Estimated by a model fitted to DFT

α-quartz SiO2 (space group P3221), V_O-Sn_Si complex by ML-HSE06 → pairing energy (isolated defects minus complex) for Sn_Si^{0} + V_O^{2+} → (Sn_Si-V_O)^{2+} 1.24 eV
GaN, Te_N-C_Ga complex by ML-predicted HSE06 → pairing energy (isolated defects minus complex) for EF at midgap 1.06 eV
θ-Al2O3 (space group C2/m), Be on Al's site next to Sb on Al's site by ML-HSE06 → pairing energy (isolated defects minus complex) for Be_Al^{-} + Sb_Al^{2+} → (Be_Al-Sb_Al)^{+} 1.26 eV
argutite (GeO2), H_i-S_O complex by ML-estimated HSE06 → pairing energy (isolated defects minus complex) for EF at midgap 0.15 eV
AlN, Sn_Al-C_Al complex by ML-predicted HSE06 → pairing energy (isolated defects minus complex) for C_Al^{+} + Sn_Al^{+} → (C_Al-Sn_Al)^{2+} -0.13 eV
rhombohedral LaAlO3, V_La-Sc_Al complex by ML-estimated HSE06 → pairing energy (isolated defects minus complex) for Sc_Al^{0} + V_La^{+} → (Sc_Al-V_La)^{+} 0.63 eV
rutile TiO2, Fe_i-V_Ti complex by surrogate HSE06 (remark: shallow levels aren't counted) → (2+/-) charge transition level above the VBM 0.91 eV
alpha-SnO (space group P4/nmm), Ag on Sn's site next to K on Sn's site by ML-predicted HSE06 (remark: shallow levels aren't counted) → (-/2-) charge transition level above the VBM 0.45 eV
Si, Pd_Si-Ga_Si complex by surrogate HSE06 → pairing energy (isolated defects minus complex) for EF at the CBM 0.08 eV
4H-SiC (space group P63mc), Mg on Si's site next to Ti on C's site by ML-predicted HSE06 → pairing energy (isolated defects minus complex) for Mg_Si^{-} + Ti_C^{0} → (Mg_Si-Ti_C)^{-} 1.5 eV
InGaZnO4 (space group P2/m), Mg_Ga-Ba_Ga complex, an ordered alloy by ML-estimated HSE06 → pairing energy (isolated defects minus complex) for Ba_Ga^{+} + Mg_Ga^{+} → (Ba_Ga-Mg_Ga)^{2+} 0.53 eV
cubic Y2O3 (space group Ia-3), Te_O-O_Y complex by estimated HSE06 → pairing energy (isolated defects minus complex) for neutral pair from neutral constituents 2.63 eV
β-Si3N4 (space group P63/m), La on Si's site next to Y on Si's site by ML-HSE06 (remark: shallow levels aren't counted) → (-/2-) charge transition level above the VBM 2.04 eV
GaAs, Cd_Ga-B_Ga complex by ML-predicted HSE06 → pairing energy (isolated defects minus complex) for EF at midgap 0.11 eV
zinc blende ZnS (space group F-43m), diffusion of interstitial ruthenium, q = 0 by surrogate HSE06 → migration barrier 0.97 eV
MgO (space group Fm-3m), Na on Mg's site next to S on O's site by ML-predicted HSE06 (remark: shallow levels aren't counted) → (0/-) charge transition level below the CBM 5.22 eV
HfZrO4 (space group Pc), W on Hf's site next to a vacancy of Hf, an ordered alloy by surrogate HSE06 → pairing energy (isolated defects minus complex) for neutral pair from neutral constituents 4.08 eV
bixbyite In2O3 (space group Ia-3), diffusion of interstitial molybdenum, q = +1 by ML-HSE06 → migration barrier 1.42 eV
monoclinic ZrO2 (space group P21/c), Na_i-Mg_Zr complex by ML-HSE06 → pairing energy (isolated defects minus complex) for Mg_Zr^{0} + Na_i^{+} → (Mg_Zr-Na_i)^{+} 0.53 eV
ferroelectric orthorhombic HfO2, W_Hf-Si_Hf complex by ML-predicted HSE06 (remark: shallow levels aren't counted) → (5-/6-) charge transition level above the VBM 5.68 eV
Ge, Pt_Ge-Au_Ge complex by estimated HSE06 → pairing energy (isolated defects minus complex) for neutral pair from neutral constituents 1.11 eV
AlAs (space group F-43m), Ca migration by the interstitial mechanism, zinc-blende, charge +2 by surrogate HSE06 → migration barrier 1.5 eV
ZnO, diffusion of interstitial silver, q = +2 by ML-predicted r²SCAN → migration barrier 0.58 eV
CaF2 (space group Fm-3m), H_i-N_F complex by estimated HSE06 → pairing energy (isolated defects minus complex) for N_F^{-} + H_i^{+} → (N_F-H_i)^{0} 2.5 eV
h-BN (space group P63/mmc), Re on B's site next to Ti on B's site by ML-HSE06 → pairing energy (isolated defects minus complex) for Re_B^{-} + Ti_B^{-} → (Re_B-Ti_B)^{2-} 1.05 eV
2H-WS2 (space group P63/mmc), Se_S-Na_W complex by ML-HSE06 → pairing energy (isolated defects minus complex) for Na_W^{2-} + Se_S^{0} → (Na_W-Se_S)^{2-} 0.14 eV
hexagonal La2O3 (space group P-3m1), V_O-C_La complex by ML-predicted HSE06 → pairing energy (isolated defects minus complex) for C_La^{+} + V_O^{0} → (C_La-V_O)^{+} 1.01 eV
YF3 (space group Pnma), Cr migration by the interstitial mechanism, orthorhombic, charge 0 by surrogate r²SCAN → migration barrier 0.79 eV
2H-WSe2 (space group P63/mmc), Al on W's site next to interstitial K by surrogate HSE06 → pairing energy (isolated defects minus complex) for Al_W^{3-} + K_i^{+} → (Al_W-K_i)^{2-} 1.25 eV
HfSiO4 (space group I41/amd), Ni migration by the interstitial mechanism, zircon-type, charge +1 by estimated r²SCAN → migration barrier 0.43 eV
cubic diamond (C), O_i-Sc_C complex by ML-HSE06 (remark: shallow levels aren't counted) → (0/-) charge transition level below the CBM 2.61 eV
β-Ga2O3, Re_Ga-Mo_Ga complex by surrogate HSE06 (remark: shallow levels aren't counted) → (+/0) charge transition level below the CBM 0.61 eV